Calculated results with some random noise added

hexagonal La2O3, vacant O site beside a Hf_La substitution / approximate HSE06 / +1/-2 thermodynamic level (from VBM): 4.66 eV
β-Ga2O3, Hf on Ga's site next to Ti on Ga's site / approximate HSE06 / binding energy evaluated at mid-gap: -0.12 eV
WS2, +2 state of Sn(i), bulk 2H / approximate r2SCAN (remark: r2SCAN's barrier changed by -0.31 eV from the smaller supercell to the larger, so it may not be converged in the cell's size) / migration barrier (within the (0 0 1) plane): 1.65 eV
rhombohedral LaAlO3 [R-3c], O vacancy paired with the O vacancy / approximate HSE06 / binding energy (positive if they attract) (Fermi level at mid-gap): -0.03 eV
alpha-quartz SiO2 [P3221], sulfur on the oxygen site paired with a potassium interstitial / approximate HSE06 (remark: S_O–K_i(+2) is lower with its parts further apart; S_O–K_i(+1) is lower with its parts further apart) / transition level above valence band (+2/+1): 0.62 eV
InGaZnO4 [P2/m], single N atom replacing O and a vacancy on the Zn sublattice on neighbouring sites, an ordered alloy / approximate HSE06 (remark: the host may rearrange around N_O–v_Zn(+1); N_O–v_Zn can rearrange into a lower defect) / +1/-2 level, VBM-referenced: 2.51 eV
wurtzite GaN [P63mc], vacancy left by a missing Ga atom paired with substitutional As on the N site at nearest-neighbour distance / approximate HSE06 (remark: As_N–v_Ga(0) can rearrange into a lower defect; As_N–v_Ga can rearrange into a lower defect) / 0/-1 thermodynamic level (from VBM): 1.9 eV
4H-SiC, vacancy on the Si sublattice and interstitial F side by side / approximate HSE06 (remark: v_Si–F_i can rearrange into a lower defect) / position of the -1/-2 level above the VBM: 1.91 eV
silicon, interstitial chromium beside a C_Si substitution / approximate HSE06 / pair binding energy (C_Si(0) + Cr_i(0) → C_Si–Cr_i(0)): 0.82 eV
Hf0.5Zr0.5O2 in hafnia's polar orthorhombic form, with Hf and Zr in alternate (001) planes, one Ga atom in place of a host Hf atom as a nearest neighbour of the Ti_Hf substitutional defect / approximate HSE06 / E(-2/-3) − E_VBM: 5.02 eV
molybdenite (MoS2) [P63/mmc], Cl atom occupying a S site paired with a N atom occupying a S site / approximate HSE06 / fixed-charge binding energy for Cl_S(+1) + N_S(-1) → Cl_S–N_S(0): 0.67 eV
m-HfO2, Sr in place of one Hf atom beside Nb substituting for Hf / approximate HSE06 (remark: the host may rearrange around Nb_Hf–Sr_Hf(+2); a lower state of Nb_Hf–Sr_Hf(+2) may be missing; the host may rearrange around Nb_Hf–Sr_Hf(+1)) / (+2/+1) level measured from the valence band maximum: 0.47 eV
Al2O3 [C2/m], Ni in interstitial configuration in the 0 charge state, θ-phase / approximate HSE06 / migration energy (along [0 1 0]): 0.6 eV
bixbyite Y2O3, Ge_Y-H_i pair / approximate HSE06 (remark: some electrons of Ge_Y–H_i(-4) may be the host's own) / transition level for -2/-4 relative to the VBM: 4.83 eV
AlN [P63mc], Hf migration by the vacancy mechanism, wurtzite, on Al's site, paired with a vacancy of Al, charge -2 / approximate HSE06 / migration enthalpy (in all three dimensions): 2.86 eV
hcp Ti, N interstitial / approximate r2SCAN / diffusion barrier (in all three dimensions): 2.34 eV